Surrogate-model predictions

When a complex of Re on the Sn site and an extra, interstitial N atom in litharge-type SnO is calculated with ML-predicted HSE06, the stabilization energy of the pair in Re_Sn(+1) + N_i(+1) → Re_Sn–N_i(+2) is 1.27 eV. We ran surrogate HSE06 on the S_O-O_i complex in A-type La2O3 (remark: shallow levels aren't counted) and found that its charge transition level (+6/+4) below the conduction band minimum is 4.45 eV. When an As_O substitution paired with a nitrogen atom occupying an oxygen site in cubic In2O3 is calculated with estimated HSE06, the binding energy of the neutral pair is 1.68 eV. We ran ML-predicted r2SCAN on Be_Sn–V_Sn pair in the -6 charge state in rutile SnO2 and found that its migration enthalpy is 1.84 eV. We ran ML-estimated HSE06 on Nb on interstitial sites in the +2 charge state in MgO (Fm-3m) (rock-salt) and found that its migration energy is 1.68 eV. When the P_Si-Zr_Si pair in orthorhombic Si2N2O is calculated with ML-estimated HSE06 (remark: shallow levels aren't counted), the -1/-3 thermodynamic level below the CBM is 0.62 eV. We ran estimated HSE06 on Cu on Zr's site next to interstitial O in monoclinic ZrO2 and found that its pair binding energy for a Fermi level at mid-gap is 0.5 eV. We ran estimated HSE06 on Ga on Hf's site next to Na on Zr's site in Hf0.5Zr0.5O2 in hafnia's polar orthorhombic form, with Hf and Zr in alternate (001) planes (remark: shallow levels aren't counted) and found that its 0/-1 level below the conduction band minimum is 4.55 eV. When a nearest-neighbor pair of Y in place of one Si atom and F in place of one O atom in alpha-quartz SiO2 (P3221) is calculated with surrogate HSE06, the binding energy for all-neutral constituents is 6.33 eV. When Cu_int^0 in bulk 2H-WS2 is calculated with surrogate r2SCAN, the rate-limiting migration barrier is 0.65 eV. We ran surrogate HSE06 on Ba on Hf's site next to Ni on Hf's site in monoclinic HfO2 (remark: shallow levels aren't counted) and found that its location of ε(-2/-3) above the valence band edge is 2.37 eV. We ran ML-predicted r2SCAN on Hf_C + V_C complex in TiC (Fm-3m) (rock-salt) and found that its activation energy for migration is 4.85 eV. We ran ML-predicted r2SCAN on In(i) with charge +1 in SiC (4H) and found that its long-range migration barrier is 2.21 eV. When substitutional Zr on the Si site and C occupying one Si site side by side in β-Si3N4 is calculated with surrogate HSE06 (remark: shallow levels aren't counted), the thermodynamic charge transition level (-1/-2) from the valence band is 3.86 eV. When vacancy-mediated titanium diffusion in CoSi2 (Fm-3m) (fluorite-type, on Si's site, paired with a vacancy of Si) is calculated with ML-predicted r2SCAN, the energy barrier for diffusion (excluding formation) is 2.14 eV. We ran ML-predicted r2SCAN on Ge atom at an interstitial site carrying total charge -2 in ZnS (zinc-blende) and found that its hopping barrier for long-range diffusion is 1.03 eV. When Sr_int [+2] in BN (hexagonal) is calculated with ML-estimated HSE06, the migration barrier is 0.5 eV. We ran ML-HSE06 on the N_Se-Fe_i complex in 2H-WSe2 and found that its reaction energy gain for N_Se(-1) + Fe_i(+2) → N_Se–Fe_i(+1) is 1.32 eV. We ran ML-predicted HSE06 hybrid DFT on vanadium at an interstitial site next to Lu incorporated on the Ga sublattice in beta-Ga2O3 and found that its binding energy (positive if they attract) (Lu_Ga(0) + vanadium_i(+3) → Lu_Ga–vanadium_i(+3)) is 0.03 eV. We ran ML-estimated HSE06 on Pt migration by the interstitial mechanism in Cu2O (Pn-3m) (cuprite, charge 0) and found that its migration barrier is 0.98 eV. We ran surrogate HSE06 on substitutional W on the Ga site with substitutional Nb on the Ga site as its nearest neighbour in hexagonal GaN and found that its fixed-charge binding energy (q = +4) is -1.61 eV. When Cl on O's site next to In on Al's site in sapphire (Al2O3) is calculated with ML-predicted HSE06 (remark: shallow levels aren't counted), the distance of the +1/-1 level below the conduction band is 1.18 eV. We ran ML-HSE06 on As on interstitial sites in the -1 charge state in C (Fd-3m) (diamond-cubic) and found that its rate-limiting migration barrier is 5.17 eV. We ran ML-estimated HSE06 on a nearest-neighbor pair of Ti substituting for In and B at an In site in zinc-blende InP (F-43m) and found that its pair binding energy for a Fermi level at mid-gap is -0.04 eV. We ran estimated r2SCAN on Br(i)(-1) in GeO2 (P42/mnm) (rutile) and found that its diffusion barrier is 0.45 eV. When diffusing Cd interstitials in charge state 0 in LiTaO3 (R3c) (rhombohedral) is calculated with ML-predicted r2SCAN, the migration energy is 1.02 eV. When a complex of the Sn_Si substitutional defect and substitutional Ta on the Si site at nearest-neighbour separation in HfSiO4 (I41/amd) is calculated with ML-predicted HSE06 (remark: shallow levels aren't counted), the +2/+1 level relative to the VBM is 0.01 eV. When a cobalt interstitial paired with a Li_i interstitial in diamond cubic Si (Fd-3m) is calculated with ML-predicted HSE06, the binding energy (attraction positive) for Co_i(0) + Li_i(+1) + e⁻ → Co_i–Li_i(0) is 0.27 eV. We ran ML-estimated HSE06 on Ag on Al's site next to C on N's site in wurtzite AlN and found that its defect-pair binding energy for Ag_Al(-1) + C_N(-1) → Ag_Al–C_N(-2) is 0.38 eV. When a complex of one In atom in place of a host Zn atom and a single O interstitial at nearest-neighbour separation in wurtzite ZnO (P63mc) is calculated with surrogate HSE06, the binding energy (positive if they attract) (between neutral defects) is 0.01 eV. When the Pt interstitial in the +1 charge state in zinc-blende ZnTe is calculated with surrogate r2SCAN, the migration energy is 0.46 eV. When tungsten replacing an aluminum atom next to an oxygen atom at an interstitial site in zinc-blende AlAs is calculated with ML-estimated HSE06, the Fermi-level-dependent binding energy at the valence band's top is 0.12 eV.